Estimated by a model fitted to DFT

CrO2(110) grown on Po(100) by ML-r2SCAN+rVV10 => W_sep 1.29 J m-2
Sr(001)/Al-terminated Ti3AlC2(0001) interface by ML-r2SCAN+rVV10 (remark: this method has passed no lab check, and failed one on pairs that react) => W_sep 1.38 J m-2
LuPd(100) grown on Cu3Ge(001) by ML-r2SCAN+rVV10 => W_sep 3.07 J m-2
Ni3C(01-12) grown on In(110) by ML-r2SCAN+rVV10 => W_sep 2.98 J m-2
Mo3Si(110) grown on Cu3Al(100) by ML-r2SCAN+rVV10 => W_sep 4.08 J m-2
Ti5Si4(001) grown on Bi(01-12) by ML-r2SCAN+rVV10 => W_sep 1.95 J m-2
Fd-3m NdMg2(110) on F-43m TiNiSn(110) by ML-r2SCAN+rVV10 (remark: this method failed a lab check: work of separation) => W_sep 2.69 J m-2
Sr2Ta2O7(010) grown on K2HgO2(001) by ML-r2SCAN+rVV10 => W_sep 0.65 J m-2
TiSi(001) grown on NbB(001) by ML-r2SCAN+rVV10 => W_sep 3.59 J m-2
TiC(100) grown on ErMg(110) by ML-r2SCAN+rVV10 => W_sep 2.63 J m-2
Hf2S(0001) grown on SnTe(111) by ML-r2SCAN+rVV10 (remark: this method failed a lab check: work of separation) => W_sep 2.78 J m-2
body-centered cubic W(110) grown on AlF3(10-14) by ML-r2SCAN+rVV10 (remark: this method failed a lab check: work of separation) => W_sep 0.82 J m-2
Re(0001)/MgF2(110) interface by ML-r2SCAN+rVV10 (remark: this method failed a lab check: a work of adhesion's change between two substrates) => W_sep 0.67 J m-2
FePt(101) grown on Si(100) by ML-r2SCAN+rVV10 (remark: this method failed a lab check: work of separation) => W_sep 3.1 J m-2
HfGe2(010) grown on CaGa2As2(10-14) by ML-r2SCAN+rVV10 (remark: this method failed a lab check: work of separation) => W_sep 1.29 J m-2
Pd3Te2(110) grown on Hf3AlN(021) by ML-r2SCAN+rVV10 => W_sep 3.62 J m-2